* SrNd2In2GeSb10 [P-6m2, #187]: ML-r2SCAN+rVV10 (remark: 4f levels left out) predicted electronic band gap 0.00 eV
* Cs3K3Na3AlP4O16 [P1, #1]: ML-r2SCANh (remark: without LO-TO splitting) highest Γ-point phonon frequency 1135 1/cm
* monolayer InSe on RuAl(110): ML-r2SCAN+rVV10 with HSE06 band edges (remark: this method failed a lab check) Schottky barrier Φn 0.84 eV
* orthorhombic ThS2(100)/cubic Dy2O3(110): ML-r2SCAN+rVV10 (remark: this method failed a lab check) work of interfacial separation 0.95 J m-2
* La12Ni5Sn [Immm, #71]: ML-DFT (r2SCAN) shear elastic modulus 13.2 GPa
* a-Si–La–O–N (31.1 at.% Si, 6.4 at.% La, 44.4 at.% O and 18.1 at.% N): an ML model of a learned potential mass density ρm 3.31 g/cm^3
* monoclinic SrBi2O4(100)/tetragonal BaTiO3(110): ML-r2SCAN+rVV10 (remark: this method failed a lab check) work of interfacial separation 0.45 J m-2
* orthorhombic GdAlO3(001)/cubic Si(110) junction: ML-r2SCAN+rVV10 with HSE06 band edges (remark: 4f levels left out) valence band discontinuity ΔEv (positive if higher in the film) -4.27 eV
* Na2MnF5 [Imm2]: ML-DFT (r2SCAN) predicted electronic band gap 1.72 eV
* a-Tm0.8Ga0.2O1.5 in contact with single-layer WS2: ML-r2SCAN with hybrid band edges (remark: a learned potential made the glass; this method failed a lab check; 4f levels left out) conduction band discontinuity ΔEc (positive if higher in the insulator) 2.48 eV
* hexagonal BeO(10-10)/orthorhombic KO(110): ML-r2SCAN+rVV10 (remark: this method failed a lab check) work of interfacial separation 0.90 J m-2
* RhPtAs (10-10) surface [P6_3/mmc, #194]: ML-DFT (r2SCAN) E_surf 0.98 J m-2